Sr₃Zn₄Al₂ (C2/m), (3 1 1̄) surface plane by ML-DFT (r2SCAN) -> surface energy 0.73 J m⁻²
YbBeH4 (C2/c) by ML-DFT (r2SCAN) -> predicted energy gap 0.16 eV
amorphous Si76B13Al11 oxynitride with 46% N by ML-r²SCAN+rVV10 (remark: a learned potential made the glass) -> volumetric mass density 2.64 g/cc
K₂RuF₆ (P3̄m1), (011̄1) surface plane, from the bulk band edges by ML-hybrid DFT (HSE06) -> ionisation energy 7.40 eV
rock salt-type NaCl (110) with a La (111) overlayer by ML-r²SCAN+rVV10 (remark: this method failed a lab check) -> work of separation 0.62 J m⁻²
Sc₆Zn₁₅Ga₂Ag (P6̄m2) by ML-DFT (r2SCAN) -> formation energy -0.35 eV atom⁻¹
In0.75Al0.25P/In0.0625Ga0.9375P0.6875Sb0.3125 on Ge(110) by ML-HSE06 + SOC (remark: this method failed a lab check) -> valence-band edge of In₀.₇₅Al₀.₂₅P above that of In₀.₀₆₂₅Ga₀.₉₃₇₅P₀.₆₈₇₅Sb₀.₃₁₂₅ -0.64 eV
Mo₃Rh electrode on HfO₂ by ML-DFT (r2SCAN) (remark: a learned potential made the glass; this method failed a lab check) -> EWF 3.98 eV
Ra₃In₂O₆ (I4/mmm), (0 0 1) surface plane by ML-r²SCAN+rVV10 -> ionisation energy 4.09 eV
matlockite-type LaOBr (001) with a Ce (111) overlayer by ML-r²SCAN+rVV10 with HSE06 band edges -> E_c − E_F at the interface 0.77 eV
CdPdSn2O6 (Cmmm), (021) surface by ML-r²SCAN+rVV10 -> ionisation energy 5.39 eV
I41/amd LuPO4(100) on R-3m NaHoS2(0001) by ML-r²SCAN+rVV10 with HSE06 band edges (remark: 4f levels left out) -> valence-band edge of LuPO₄ above that of NaHoS₂ -4.93 eV
amorphous Si67B25Ti8 oxynitride with 20% N by ML-r²SCAN+rVV10 (remark: a learned potential made the glass) -> energy of formation -2.45 eV atom⁻¹
CsCuSe₂ (Cmcm), (1 0 1) surface plane by ML-r²SCAN+rVV10 -> surface energy 0.26 J m⁻²
Au (110)/ML PtS₂ junction by ML-r²SCAN+rVV10 with HSE06 band edges (remark: this method failed a lab check) -> E_c − E_F at the interface 0.84 eV
GaP/Zn₀.₄₃₇₅Hg₀.₅₆₂₅Se grown on In₀.₃₇₅Al₀.₆₂₅As(001) by ML-HSE06 + SOC (remark: this method failed a lab check) -> conduction-band edge of Hg₀.₅₆₂₅Zn₀.₄₃₇₅Se above that of GaP -0.83 eV
Mg₄SiGeO₈ (P6₃mc), (0001) surface plane, from the bulk band edges by ML-hybrid DFT (HSE06) -> ionisation energy 6.79 eV
CN (F4̄3m) by ML-DFT (r2SCAN) -> optical permittivity ε_opt 4.50
B₀.₈P₀.₂O₁.₇/GaSb by ML-r²SCAN with hybrid band edges (remark: a learned potential made the glass; this method failed a lab check) -> conduction-band edge of B₀.₈P₀.₂O₁.₇ above that of GaSb 4.23 eV
γ-TaON by ML-DD-RSH-CAM with spin-orbit coupling -> predicted energy gap 3.82 eV
Ra7Mn16GeF48 (P31m) by ML-hybrid DFT (HSE06) -> predicted energy gap 4.37 eV
TlSO₂Br (Pmmn) by ML-hybrid DFT (HSE06) -> predicted energy gap 2.61 eV
K₄UO₂(CO₃)₃ (P3̄c1) by ML-DFT (r2SCAN) -> predicted energy gap 2.38 eV
LiTi₈CNO₃ (Pmm2) by ML-DFT (r2SCAN) -> predicted energy gap 0.00 eV